a film of Fe(110) on RhSi(001) was studied in ML-r2SCAN+rVV10 (remark: this method failed a lab check), where its ideal work of separation equals 3.88 J/m2.
triclinic NiSeO₃·5H₂O (P1) was studied in ML-r2SCAN+rVV10, where its incompressibility equals 35.9 GPa.
triclinic C₂₈H₂₆N₄O₈ (P1̄) was studied in ML-r2SCAN+rVV10, where its formation energy per atom equals -0.24 eV per atom.
Within ML-r2SCAN with HSE06 band edges, antisite Te on the Sb sublattice in orthorhombic CoSbTe₃ (Pnma) (at the chemical potential limit most favorable to the defect) (remark: further charges may be stable) is found to have a defect formation energy E^f for a mid-gap Fermi level of 0.65 eV.
Within ML-r2SCAN+rVV10, Ge₁₃As₃₆Se₅₁ glass (at.%) (remark: a learned potential made the glass) is found to have a dens. of 4.38 g/cc.
the fcc Al(100)/hexagonal MoTe₂(0001) interface was studied in ML-r2SCAN+rVV10 (remark: this method failed a lab check), where its ideal work of separation equals 0.45 J/m2.
Within ML-r²SCAN, ScNi₂ on a GaN(0001) substrate is found to have an interface energy of 0.29 J/m2.
The (102) surface plane of tetragonal CaTe₂Zn (I4̄2d) (from the bulk band edges) was studied in ML-r2SCAN+rVV10, where its ionization potential (IP) equals 5.41 eV.
W₅₉Zr₂₈Ti₁₃ glass (at.%) was studied in ML-r²SCAN (remark: a learned potential made the glass; the modulus is about 15% above a fully relaxed glass's), where its E-modulus equals 127 GPa.
monolayer MoS2 on Sb(01-12) was studied in ML-r2SCAN+rVV10 with HSE06 band edges (remark: this method failed a lab check), where its n-SBH equals 0.33 eV.
Within ML-HSE06 with spin-orbit coupling, rhombohedral CsN₄ReTi (R3̄m) is found to have an estimated band-gap energy of 2.06 eV.
Within ML-r2SCAN+rVV10, the (131) surface plane of orthorhombic Mg₃RhTc₃U₂Zn (Fmmm) is found to have a work function Φ of 3.91 eV.
Within ML-r²SCAN, InBi3O6 (C2) is found to have a formation energy per atom of -1.36 eV per atom.
Within ML-r²SCAN, Ru3Fe on amorphous ZrO2 (remark: a learned potential made the glass) is found to have a W_sep (unrelaxed) of 2.10 J/m2.
A neutral vacancy on the Se sublattice in tetragonal As₂CuSe₆Y₅ (P4/mmm) (Se-rich) was studied in ML-r2SCAN+rVV10, where its energy of formation equals 2.76 eV.
monoclinic C₄H₃FBr₂O₂ (P2₁/c) was studied in ML-r2SCAN+rVV10, where its hole effective mass mh* equals 5.5 m_0.